Surrogate-model predictions

wurtzite GaN (P63mc), nearest-neighbor In_{Ga}–Si_{N} pair; ML-predicted HSE06 (remark: shallow levels aren't counted); E(+3/+1) - E_VBM 0.58 eV
ZnGaInO4 (P2/m), nearest-neighbor Be_{Zn}–Mn_{i} pair, alloy with ordered site occupancy; ML-estimated HSE06 (remark: shallow levels aren't counted); E(+2/+1) - E_VBM 2.23 eV
MgO (Fm-3m), B on Mg's site next to interstitial Mn; estimated HSE06; pairing energy (energy released on pairing) for (B_{Mg}–Mn_{i})^-1 from B_{Mg}^0 + Mn_{i}^-1 2.94 eV
HfZrO4 (Pc), Be on Zr's site next to interstitial Cu, an ordered alloy; ML-predicted HSE06 (remark: shallow levels aren't counted); E(-1/-3) - E_VBM 5.25 eV
antiferrodistortive TiSrO3, nearest-neighbor Ga_{Sr}–Hf_{Sr} pair; surrogate HSE06 (remark: shallow levels aren't counted); donor ionization energy (+1/0) 0.12 eV
wurtzite AlN, nearest-neighbor As_{N}–Li_{Al} pair; estimated HSE06 (remark: shallow levels aren't counted); E(+4/+3) - E_VBM 0.69 eV
quartz (SiO2) (P3221), nearest-neighbor As_{O}–Be_{i} pair; ML-predicted HSE06; pairing energy (energy released on pairing) for (As_{O}–Be_{i})^+2 from As_{O}^0 + Be_{i}^+2 0.96 eV
h-BN, nearest-neighbor Li_{B}–Sn_{B} pair; ML-HSE06 (remark: shallow levels aren't counted); E(+1/0) - E_VBM 1.6 eV
polar orthorhombic HfO2 (Pca21), nearest-neighbor Br_{O}–F_{O} pair; surrogate HSE06 (remark: shallow levels aren't counted); E(+2/0) - E_VBM 5.02 eV
monoclinic Ga2O3, nearest-neighbor P_{O}–Sc_{Ga} pair; estimated HSE06; pairing energy (energy released on pairing) for neutral defects -0.3 eV
ZrSiO4 (I41/amd), nearest-neighbor O_{Zr}–S_{O} pair; estimated HSE06; pairing energy (energy released on pairing) for (O_{Zr}–S_{O})^+4 from O_{Zr}^+2 + S_{O}^+2 2.45 eV
3C-SiC (F-43m), P on C's site next to interstitial H; ML-predicted HSE06; pairing energy (energy released on pairing) for (P_{C}–H_{i})^0 from P_{C}^+1 + H_{i}^-1 0.84 eV
sinoite (Si2N2O), nearest-neighbor Ti_{Si}–C_{i} pair; ML-estimated HSE06; pairing energy (energy released on pairing) for (Ti_{Si}–C_{i})^+2 from Ti_{Si}^0 + C_{i}^+2 0.52 eV
2H-MoS2 (P63/mmc), Hf on Mo's site next to Ti on Mo's site; ML-predicted HSE06 (remark: shallow levels aren't counted); E(-1/-2) - E_VBM 0.51 eV
zinc-blende Si0.5Ge0.5, nearest-neighbor B_{Ge}–P_{Ge} pair, alloy with ordered site occupancy; ML-HSE06; pairing energy (energy released on pairing) for (B_{Ge}–P_{Ge})^0 from B_{Ge}^-1 + P_{Ge}^+1 0.2 eV
zinc-blende ZnSe (F-43m), nearest-neighbor In_{Zn}–Y_{Zn} pair; surrogate HSE06; pairing energy (energy released on pairing) for (In_{Zn}–Y_{Zn})^0 from In_{Zn}^+1 + Y_{Zn}^+1 + 2 e⁻ -0.22 eV
CaF2 (Fm-3m), nearest-neighbor Sb_{Ca}–Se_{F} pair; ML-HSE06; pairing energy (energy released on pairing) for (Sb_{Ca}–Se_{F})^+4 from Sb_{Ca}^+1 + Se_{F}^+3 -0.73 eV
ZnTe (F-43m), Al on Zn's site next to interstitial Be; surrogate HSE06; pairing energy (energy released on pairing) for (Al_{Zn}–Be_{i})^+1 from Al_{Zn}^+1 + Be_{i}^0 0.24 eV
zinc-blende InP, nearest-neighbor C_{In}–Ga_{In} pair; surrogate HSE06; pairing energy (energy released on pairing) for p-type limit, E_F = E_v 0.01 eV
θ-Al2O3, nearest-neighbor P_{Al}–Cl_{i} pair; ML-predicted HSE06; pairing energy (energy released on pairing) for (P_{Al}–Cl_{i})^+2 from P_{Al}^+2 + Cl_{i}^0 0.32 eV
monoclinic ZrO2 (P21/c), nearest-neighbor In_{Zr}–S_{O} pair; ML-estimated HSE06 (remark: shallow levels aren't counted); E(+7/+5) - E_VBM 0.24 eV
diamond cubic Si, nearest-neighbor Al_{Si}–Cl_{i} pair; ML-predicted HSE06; pairing energy (energy released on pairing) for neutral defects 2.07 eV
C (Fd-3m), nearest-neighbor Si_{C}–C_{i} pair; ML-predicted HSE06; pairing energy (energy released on pairing) for (Si_{C}–C_{i})^-1 from Si_{C}^0 + C_{i}^-1 2.11 eV
hexagonal La2O3, nearest-neighbor Fe_{La}–O_{i} pair; estimated HSE06; pairing energy (energy released on pairing) for neutral defects 0.25 eV